Calculated results with some random noise added

Calcium on the aluminum site paired with a H_i interstitial in α-Al2O3 was studied in approximate HSE06, where its 0/-2 transition level relative to the CBM (downward) equals 2.24 eV.
Au migration by the interstitial mechanism in MgO (space group Fm-3m) (rock-salt, charge -1) was studied in approximate HSE06, where its energy barrier for diffusion (excluding formation) (in all three dimensions) equals 0.7 eV.
Within approximate HSE06, a single Sc vacancy in the first coordination shell of N on the O sublattice in cubic Sc2O3 (space group Ia-3) is found to have a binding energy associated with N_O(0) + v_Sc(-3) → N_O–v_Sc(-3) of -0.3 eV.
A complex of an extra H atom between lattice sites and an interstitial H atom at nearest-neighbour separation in cubic GaP was studied in approximate HSE06 (remark: at or just beyond a band edge in HSE06), where its transition level above valence band (+2/0) equals -0.15 eV.
One Hf atom in place of a host In atom adjacent to Hf on the In sublattice in bixbyite In2O3 was studied in approximate HSE06, where its fixed-charge binding energy (q = +2) equals -0.24 eV.
The Fe interstitial in the +3 charge state in β-Ga2O3 (unpaired electrons: 5) was studied in approximate r2SCAN, where its energy barrier for diffusion (excluding formation) (along [0 1 0]) equals 0.85 eV.
Within approximate HSE06, Sn on the Si site next to a V_Si vacancy in low quartz (SiO2) (remark: Sn_Si–v_Si(-4) may not be converged; Sn_Si–v_Si can rearrange into a lower defect; v_Si(-4) may not be converged) is found to have a reaction energy gain for Sn_Si(0) + v_Si(-4) → Sn_Si–v_Si(-4) of 1.97 eV.
F at a site normally held by O and Al substituting for Hf side by side in monoclinic HfO2 (space group P21/c) was studied in approximate HSE06, where its +1/0 thermodynamic level (from VBM) equals 0.17 eV.
Cd on In's site next to S on P's site in zinc-blende InP was studied in approximate HSE06, where its binding energy (positive if they attract) (Cd_In(-1) + S_P(+1) → Cd_In–S_P(0)) equals 0.31 eV.
Within approximate HSE06, the Mg_Ga substitutional defect paired with P on the N sublattice at nearest-neighbour distance in wurtzite GaN (remark: Mg_Ga–P_N(+5) may not be converged; Mg_Ga–P_N can rearrange into a lower defect) is found to have a complex binding energy for total charge +5 of 3.92 eV.
Cl substituting for O next to Ta at a Zr site in monoclinic ZrO2 (space group P21/c) was studied in approximate HSE06, where its charge-conserving binding energy for Cl_O(0) + Ta_Zr(0) → Cl_O–Ta_Zr(0) equals 0.79 eV.
Within approximate HSE06, the Hf_Si-Hf_Si complex in β-Si3N4 is found to have a binding energy (positive if they attract) (Hf_Si(-1) + Hf_Si(0) → Hf_Si–Hf_Si(-1)) of 1.08 eV.